Estimates from a network trained on simulations for real and hypothetical materials.

According to ML-r²SCAN, the (100) surface of Sr2Mo3O5 (I4/mmm) has a surface energy of 1.21 J/m². At the ML-r²SCAN level, Sc4Pt3PdO14 (R-3m, #166) (at 300 K) shows an isotopically pure lattice thermal conductivity of 8.7 W/(m K). At the ML-r2SCAN+rVV10 with HSE06 band edges level, Al_Mg in Mg4Ca3RaS8 (R3, #146) (remark: further charges may be stable) shows a transition level above valence band (+1/0) of 3.41 eV. According to ML-r2SCAN+rVV10, amorphous Si53Se47 (remark: a learned potential made the glass) has a density of 3.19 g/cm³. At the ML-r²SCAN level, glassy W–Co–Ta (65 at.% W, 26 at.% Co and 9 at.% Ta) (remark: a learned potential made the glass) shows a density of 16.55 g/cm³. According to ML-HSE06 with spin–orbit coupling, the interface of GaAs with AlAs0.75Sb0.25 on a (001) In0.25Ga0.75As substrate (remark: this method failed a lab check) has an electron barrier from the first layer into the second of 0.30 eV. According to ML-HSE06, Tl8Ce4Sb8S21O3 (C2/m, #12) has an estimated band gap of 1.71 eV. At the ML-r²SCAN level, the amorphous HfO2–AlCr interface, interfacial oxygen 2 nm⁻² (remark: a learned potential made the glass; this method failed a lab check) shows an effective work function of 3.62 eV.